Estimated by a model fitted to DFT

| compound | space group | system | method | remark | result |
|---|---|---|---|---|---|
| monoclinic Ga<sub>2</sub>O<sub>3</sub> | - | vacancy–iodine defect pair (V<sub>Ga</sub>–I<sub>O</sub>) | ML-estimated hybrid DFT (HSE06) | shallow levels aren't counted | transition level above valence band (+3/+2) 1.23 eV |
| monoclinic HfO2 | P21/c | N on O's site next to interstitial Ni | surrogate hybrid DFT (HSE06) | shallow levels aren't counted | transition level above valence band (0/-1) 3.62 eV |
| rutile GeO<sub>2</sub> | - | migration of the lutetium interstitial, q=+3 | surrogate DFT (r2SCAN) | - | migration barrier 1.49 eV |
| zircon-type HfSiO<sub>4</sub> | - | niobium–magnesium defect pair (Nb<sub>Hf</sub>–Mg<sub>Hf</sub>) | ML-hybrid DFT (HSE06) | - | binding energy (positive if they attract) (Mg_Hf(-2) + Nb_Hf(+1) → Mg_Hf–Nb_Hf(-1)) 0.75 eV |
| rhombohedral perovskite LaAlO<sub>3</sub> | - | nitrogen–molybdenum defect pair (N<sub>O</sub>–Mo<sub>Al</sub>) | estimated hybrid DFT (HSE06) | shallow levels aren't counted | transition level above valence band (0/-1) 4.34 eV |
| InP | F-43m | Ti migration by the interstitial mechanism, zinc-blende, charge +1 | ML-predicted DFT (r2SCAN) | - | migration barrier 1.34 eV |
| bixbyite In2O3 | Ia-3 | P on O's site next to W on In's site | estimated hybrid DFT (HSE06) | - | binding energy (positive if they attract) (Fermi level at the conduction band's bottom) 1.93 eV |
| InGaZnO<sub>4</sub> | P2/m, no. 10 | potassium–silicon defect pair (K<sub>i</sub>–Si<sub>Ga</sub>), alloy with ordered site occupancy | ML-estimated hybrid DFT (HSE06) | - | binding energy (positive if they attract) (between neutral defects) -0.24 eV |
| α-quartz SiO2 | P3221 | Li on Si's site next to interstitial Li | ML-hybrid DFT (HSE06) | shallow levels aren't counted | transition level below conduction band (+1/0) 6.65 eV |
| c-Si | - | lithium–cobalt defect pair (Li<sub>i</sub>–Co<sub>i</sub>) | ML-predicted hybrid DFT (HSE06) | - | binding energy (positive if they attract) (Fermi level at the valence band's top) -0.28 eV |
| 4H-SiC | - | lithium–titanium defect pair (Li<sub>i</sub>–Ti<sub>Si</sub>) | surrogate hybrid DFT (HSE06) | shallow levels aren't counted | transition level above valence band (+1/0) 2.36 eV |
| GaSb | F-43m | Si migration by the interstitial mechanism, zinc-blende, charge 0 | ML-predicted DFT (r2SCAN) | - | migration barrier 0.58 eV |
| ZnSe | F-43m | F migration by the vacancy mechanism, zinc-blende, on Se's site, paired with a vacancy of Se, charge +3 | ML-predicted DFT (r2SCAN) | - | migration barrier 1.6 eV |
| wurtzite GaN | - | migration of the palladium interstitial, q=+1 | ML-estimated DFT (r2SCAN) | - | migration barrier 0.63 eV |
| diamond-cubic Ge | Fd-3m, no. 227 | silicon–cobalt defect pair (Si<sub>Ge</sub>–Co<sub>Ge</sub>) | ML-hybrid DFT (HSE06) | shallow levels aren't counted | transition level below conduction band (0/-1) 0.3 eV |
| wurtzite AlN | - | vacancy–manganese defect pair (V<sub>Al</sub>–Mn<sub>Al</sub>) | ML-predicted hybrid DFT (HSE06) | - | binding energy (positive if they attract) (Mn_Al(-1) + v_Al(-2) → Mn_Al–v_Al(-3)) -0.01 eV |